{"compound": "PtAu₂CrS₆", "space_group": "Cmmm", "method": "ML-r2SCAN+U", "maximum magnetic moment on an individual atom [μ_B]": 2.91}